| Crystal | Symmetry | Theory | Total (electronic + ionic) dielectric constant |
|---|---|---|---|
| C12H9ClN2O | P-1 | ML-r²SCAN | 4.14 |
| SrZn₂Ga₂N₄ | C2, monoclinic | ML-r2SCANh | 15.7 |
| ZnAl₄As₄Te | R3m, rhombohedral | ML-r²SCAN | 10.5 |
| K₆Bi₂OF₁₇ | Pna2₁, orthorhombic | ML-r²SCAN | 6.6 |
| Cs₂Na₄Tl₃Rh₃O₁₂ | C2, monoclinic | ML-r²SCAN | 15.1 |
| Zn2ScInS5 | Cmc21 | ML-r2SCAN and r2SCAN+rVV10 | 13.2 |
| CaY₂BeO₅ | Pna2₁, orthorhombic | ML-r²SCAN | 18.4 |
| Cs₄Rb₂Be₃S₆ | Ibam, orthorhombic | ML-r2SCAN+rVV10 and HSE06 | 7.7 |
| Cd4HgS5 | Cmc21 | ML-r²SCAN | 10.7 |
| MgCd₁₁Te₄Se₂S₆ | P1, triclinic | ML-r2SCAN and r2SCAN+rVV10 | 9.7 |
| Fe₂P₂O₇ | P2₁/c, monoclinic | ML-r2SCAN+U and HSE06 | 9.5 |
| La₃ZrV₂Cr₉O₂₄ | P2, monoclinic | ML-r2SCAN+U, with HSE06's ε∞ | 17.9 |
| Ca₃Al₂Si₃O₁₂ | Ia-3d, cubic | ML-r²SCAN | 8.7 |
| LiLa₆Al₃Se₁₄ | P2₁/c, monoclinic | ML-r²SCAN | 19.7 |
| Mg₈(TeO₄)(SO₄)₇ | Cm, monoclinic | ML-r2SCAN+U | 6.8 |
| CuSiO₃ | C2/c, monoclinic | ML-r2SCANh | 6.49 |